# Estimates from a network trained on simulations for known or invented materials

At the ML-HSE06 level, amorphous Si0.66Al0.34O1.308N0.348 (remark: a learned potential made the glass) shows a predicted band gap (tail states included) of 4.8 eV.

According to ML-r2SCAN+D3, amorphous Ga28As17Si7S48 (remark: a learned potential made the glass) has a predicted energy gap excluding band tails of 2.1 eV.

At the ML-HSE06 level, amorphous As28Sb21Te51 (remark: a learned potential made the glass) shows a predicted energy gap excluding band tails of 1.3 eV.

At the ML-r2SCAN level, amorphous 75SiO2–18.1Y2O3–6.9Al2O3 (mol%) (remark: a learned potential made the glass) shows a predicted band gap (tail states included) of 4.7 eV.

At the ML-r2SCAN level, amorphous Si0.74Al0.26O1.431N0.293 (remark: a learned potential made the glass) shows a predicted band gap (tail states included) of 4.0 eV.

According to ML-r2SCAN+D3, amorphous As18Ga8S5Te57Se12 (remark: a learned potential made the glass) has a predicted energy gap excluding band tails of 1.0 eV.

According to ML-r2SCAN+D3, amorphous Ga41Si19Se40 (remark: a learned potential made the glass) has a predicted energy gap excluding band tails of 1.8 eV.

According to ML-r2SCAN, amorphous Sr42As42Al16 oxynitride with 39% N (remark: a learned potential made the glass) has a predicted band gap (tail states included) of 2.6 eV.

According to ML-r2SCAN, amorphous Si48Ta28Ce24 oxynitride with 35% N (remark: a learned potential made the glass) has a predicted band gap (tail states included) of 2.2 eV.

According to ML-r2SCAN, amorphous Si0.95Mg0.05O1.037N0.609 (remark: a learned potential made the glass) has a predicted band gap (tail states included) of 3.6 eV.

According to ML-HSE06, amorphous Si0.85La0.15O1.624N0.201 (remark: a learned potential made the glass) has a predicted band gap (tail states included) of 4.9 eV.

At the ML-HSE06 level, amorphous Ga16Ge12S72 (remark: a learned potential made the glass) shows a predicted energy gap excluding band tails of 2.6 eV.

At the ML-r2SCAN+D3 level, amorphous S21Si12Te37Se30 (remark: a learned potential made the glass) shows a predicted energy gap excluding band tails of 1.3 eV.

According to ML-HSE06, amorphous Ge9As6S70Se15 (remark: a learned potential made the glass) has a predicted energy gap excluding band tails of 2.9 eV.

According to ML-HSE06, amorphous S55La12Te33 (remark: a learned potential made the glass) has a predicted energy gap excluding band tails of 1.7 eV.

According to ML-HSE06, amorphous Si0.56Mg0.23Y0.21O1.52N0.097 (remark: a learned potential made the glass) has a predicted band gap (tail states included) of 5.1 eV.

At the ML-r2SCAN+D3 level, amorphous Te31Ge14Ga55 (remark: a learned potential made the glass) shows a predicted energy gap excluding band tails of 1.4 eV.

At the ML-r2SCAN level, amorphous 22.8Ta2O5–34.5SiO2–15.2La2O3–27.6TiO2 (mol%) (remark: a learned potential made the glass) shows a predicted band gap (tail states included) of 3.4 eV.

According to ML-r2SCAN+D3, amorphous Te27S73 (remark: a learned potential made the glass) has a predicted energy gap excluding band tails of 1.4 eV.

At the ML-r2SCAN+D3 level, amorphous Ge7Sb12Te57Se24 (remark: a learned potential made the glass) shows a predicted energy gap excluding band tails of 1.0 eV.

According to ML-HSE06, amorphous Al0.6Mg0.4O0.882N0.279 (remark: a learned potential made the glass) has a predicted band gap (tail states included) of 3.6 eV.

At the ML-r2SCAN+D3 level, amorphous As36Ga7Se57 (remark: a learned potential made the glass) shows a predicted energy gap excluding band tails of 1.6 eV.

According to ML-HSE06, amorphous Ge7Se93 (remark: a learned potential made the glass) has a predicted energy gap excluding band tails of 2.3 eV.

At the ML-HSE06 level, amorphous 73.4SiO2–26.6Sc2O3 (mol%) (remark: a learned potential made the glass) shows a predicted band gap (tail states included) of 5.6 eV.